# Machine-learning estimates for possibly hypothetical materials

Ge0.875Sn0.125/Si0.34375Ge0.65625 on Si(001) by ML-HSE06 + spin-orbit coupling (remark: this method failed a lab check) -> hole barrier from the first layer into the second 0.6 eV
V3B4(001) on Sr4P2O(001) by ML-r2SCAN+rVV10 with HSE06 band edges (remark: this method failed a lab check) -> electron barrier -0.1 eV
amorphous Zr74Ti19Si7 oxide by ML-r2SCAN with HSE06's shift (remark: a learned potential made the glass; this method failed a lab check) -> predicted Tauc gap 4.5 eV
KTa0.25Sb0.75O3/La0.5Bi0.5ScO3 on KSbO3(001) by an ML model of a dielectric-dependent hybrid + spin-orbit coupling (remark: this method failed a lab check) -> electron barrier from the first layer into the second 2.1 eV
cubic Ag3TaTe4 (111) (P-43m) by an ML model of the study of adsorption in HSE06 (starting from r2SCAN+rVV10's structures) -> adsorption energy of H by HSE06 0.5 eV
Y(10-10) contact to ML HfSe2 by ML-r2SCAN+rVV10 with HSE06 band edges (remark: this method failed a lab check) -> electron barrier 0.2 eV
monoclinic Sc3TaTi16Nb (Cm) by ML-DFT (r2SCAN) -> predicted band gap 0.0 eV
HfMo2O8 (R-3m), interstitial O by an ML model of the study of a defect (r2SCAN, against HSE06's band edges) (remark: further charges may be stable) -> defect's formation energy in mid-gap, under the growth that favours it 2.5 eV
InAsP (P content 68.75%)–In0.4375Al0.5625As0.625P0.375 heterointerface grown on InP(001) by ML-HSE06 + spin-orbit coupling (remark: this method failed a lab check) -> electron barrier from the first layer into the second 0.6 eV
monoclinic Na3Sb9Ir2Au2O32 (C2/m) by ML-DFT (r2SCAN) -> electronic permittivity 5.2
hexagonal Li2HfN2 (10-15) (P6_3mc), from the bulk band edges by ML-hybrid DFT (HSE06) -> ionization energy 3.9 eV
BiZnVO5 (P21/c) by ML-DFT (r2SCAN) (remark: without LO-TO splitting) -> highest zone-center phonon 910 cm⁻¹
Ca2Zn6Fe9Mo3O28 (C2) by ML-r2SCAN+U -> predicted band gap 0.8 eV
Ba(110) on LaPO4(001) (monazite structure) by ML-r2SCAN+rVV10 with HSE06 band edges -> electron barrier 1.7 eV
orthorhombic Sn3Si2S2 (010) (Cmmm) by ML-DFT (r2SCAN) -> adsorption energy of O by r2SCAN 0.6 eV
tetragonal CaCr4SiC2 (112) (P4/mmm) by ML-DFT (r2SCAN) -> adsorption energy of H by r2SCAN -1.0 eV
Ta5Nb2Ru6 (R-3m) by ML-DFT (r2SCAN) -> predicted band gap 0.0 eV
F-43m BeTe(111)B on Fd-3m Si(111) by ML-r2SCAN+rVV10 with HSE06 band edges -> valence offset (film less substrate) -0.5 eV
amorphous Ge25As38Se37 by ML-r2SCAN with HSE06's shift (remark: a learned potential made the glass; this method failed a lab check) -> predicted Tauc gap 1.1 eV
Zn(10-10) contact to ML PtS2 by ML-r2SCAN+rVV10 with HSE06 band edges (remark: this method failed a lab check) -> electron barrier 0.8 eV
CsTmTe2 (R-3m) by ML-DFT (r2SCAN) -> mean lattice thermal conductivity with one isotope of each element at 300 K by the Boltzmann equation in r2SCAN 2.1 W/(m K)
La0.5Y0.5Al0.5Sc0.5O3/KNbO3 on KNbO3(001) by an ML model of a dielectric-dependent hybrid + spin-orbit coupling (remark: this method failed a lab check) -> electron barrier from the first layer into the second -3.4 eV
monoclinic Hg3O2 (Cc), V_O^0 defect, O-rich conditions by ML-DFT (r2SCAN) -> formation energy 1.2 eV
rhombohedral Na4Sm3PS8 (R-3m) by ML-DFT (r2SCAN) -> electron effective mass 0.6 electron masses